Estimated by a model fitted to DFT

With estimated HSE06, we obtain for the (Ti_Al + Na_Al) complex in sapphire (Al2O3) a binding energy (positive if they attract) (Na_Al(-2) + Ti_Al(0) → Na_Al–Ti_Al(-2)) of 0.2 eV. Calculations on the (Ti_Al + As_N) complex in wurtzite AlN with surrogate HSE06 (remark: shallow levels aren't counted) yield a transition level above valence band (+1/0) of 3.54 eV. With ML-HSE06, we obtain for Sc on Hf's site next to interstitial F in HfSiO4 (space group I41/amd) (remark: shallow levels aren't counted) a transition level above valence band (0/-1) of 1.36 eV. Calculations on the (N_i + H_i) complex in beta-Ga2O3 with ML-HSE06 (remark: shallow levels aren't counted) yield a transition level above valence band (+3/+2) of 0.88 eV. With estimated HSE06, we obtain for the (v_C + P_Si) complex in 4H-SiC a binding energy (positive if they attract) (between neutral defects) of 2.41 eV. Calculations on the (W_Zr + Mg_Zr) complex in baddeleyite (ZrO2) with ML-predicted HSE06 yield a binding energy (positive if they attract) (Mg_Zr(-2) + W_Zr(0) → Mg_Zr–W_Zr(-2)) of 0.13 eV. Calculations on Br on N's site next to Sn on Ga's site in wurtzite GaN (space group P63mc) with ML-HSE06 yield a binding energy (positive if they attract) (Br_N(+2) + Sn_Ga(+1) → Br_N–Sn_Ga(+3)) of -1.36 eV. Calculations on the (Mg_Zn + C_O) complex in wurtzite ZnO with surrogate HSE06 (remark: shallow levels aren't counted) yield a transition level above valence band (0/-1) of 1.94 eV. Calculations on the (F_i + Be_C) complex in diamond (C) with ML-predicted HSE06 (remark: shallow levels aren't counted) yield a transition level above valence band (0/-1) of 0.93 eV. Calculations on the (Ge_La + Ag_La) complex in hexagonal La2O3 with surrogate HSE06 yield a binding energy (positive if they attract) (Ag_La(-2) + Ge_La(-1) → Ag_La–Ge_La(-3)) of 0.14 eV. With ML-HSE06, we obtain for the (Ni_i + Na_Ge) complex in hexagonal GeO2 a binding energy (positive if they attract) (between neutral defects) of 4.85 eV. Calculations on Be on Si's site next to S on O's site in ZrSiO4 (space group I41/amd) with ML-estimated HSE06 yield a binding energy (positive if they attract) (Be_Si(-2) + S_O(+2) → Be_Si–S_O(0)) of 3.14 eV. Calculations on interstitial K next to interstitial N in InGaZnO4 (space group P2/m) (an ordered alloy) with ML-estimated HSE06 yield a binding energy (positive if they attract) (between neutral defects) of 1.5 eV. With ML-estimated HSE06, we obtain for the (H_i + Mo_In) complex in bixbyite In2O3 a binding energy (positive if they attract) (between neutral defects) of -0.28 eV. Calculations on the (Ni_i + F_O) complex in sinoite (Si2N2O) with surrogate HSE06 yield a binding energy (positive if they attract) (F_O(+1) + Ni_i(0) → F_O–Ni_i(+1)) of 0.55 eV. Calculations on the (P_Si + Br_O) complex in alpha-quartz SiO2 with estimated HSE06 yield a binding energy (positive if they attract) (Br_O(+1) + P_Si(+1) → Br_O–P_Si(+2)) of -1.15 eV. Calculations on Al on Mo's site next to Ta on Mo's site in 2H-MoS2 (space group P63/mmc) with estimated HSE06 yield a binding energy (positive if they attract) (Fermi level at the conduction band's bottom) of -1.31 eV. With ML-predicted HSE06, we obtain for N migration by the vacancy mechanism in HfO2 (space group Pca21) (polar orthorhombic, on O's site, paired with a vacancy of O, charge +1) a migration barrier of 1.28 eV. With ML-predicted HSE06, we obtain for the (Ni_i + C_i) complex in diamond cubic Si (space group Fd-3m) a binding energy (positive if they attract) (between neutral defects) of 0.88 eV. With estimated HSE06, we obtain for the (H_i + I_P) complex in zinc-blende InP a binding energy (positive if they attract) (I_P(0) + H_i(+1) → I_P–H_i(+1)) of 0.89 eV. Calculations on the (N_Se + F_Se) complex in zinc-blende ZnSe (space group F-43m) with ML-HSE06 yield a binding energy (positive if they attract) (between neutral defects) of 2.95 eV. With estimated r2SCAN, we obtain for Sn_i diffusion in bulk 2H-WSe2 (q = 0) a migration barrier of 1.32 eV. With estimated HSE06, we obtain for the (N_As + F_As) complex in zinc-blende GaAs (remark: shallow levels aren't counted) a transition level above valence band (+2/+1) of 0.65 eV. Calculations on Br on As's site next to interstitial Na in cubic BAs (space group F-43m) with ML-HSE06 (remark: shallow levels aren't counted) yield a transition level above valence band (+1/-1) of 1.74 eV. Calculations on the (Fe_i + Ca_Ga) complex in CuAu-I ordered In0.5Ga0.5As (ordered alloy phase) with ML-estimated HSE06 yield a binding energy (positive if they attract) (Ca_Ga(-1) + Fe_i(+1) → Ca_Ga–Fe_i(0)) of 0.47 eV. With ML-estimated r2SCAN, we obtain for Ge_i diffusion in zinc-blende ZnTe (q = +2) a migration barrier of 0.95 eV. With ML-HSE06, we obtain for the (Na_Sr + Cl_O) complex in tetragonal SrTiO3 a binding energy (positive if they attract) (between neutral defects) of 3.23 eV. With ML-r2SCAN, we obtain for Ru migration by the interstitial mechanism in GaP (space group F-43m) (zinc-blende, charge +4) a migration barrier of 1.74 eV.